Estimates for ideal, clean interfaces

Crystal & Method & Remark & Work of separation [J/m²] \\
\hline
Sc5Ge3(0001)/Ti2AlN(0001) junction & ML-r2SCAN+rVV10 & - & 3.6 \\
I4/mcm Hf2Si(001) on Fm-3m Rh2P(111) & ML-r2SCAN+rVV10 & - & 4.3 \\
aluminum(111)/calcium(111) junction & ML-r2SCAN+rVV10 & - & 1.6 \\
silver(110)/neodymium monotelluride (100) junction & ML-r2SCAN+rVV10 & - & 1.2 \\
LiGa(111)/V8N(100) junction & ML-r2SCAN+rVV10 & - & 2.8 \\
platinum diselenide (0001)/holmium(10-11) junction & ML-r2SCAN+rVV10 & - & 2.6 \\
niobium phosphide (001)/Cs2Se3(110) junction & ML-r2SCAN+rVV10 & this method failed a lab check: work of separation & 1.8 \\
Fm-3m Pb(111) on P213 CoSi(110) & ML-r2SCAN+rVV10 & - & 1.6 \\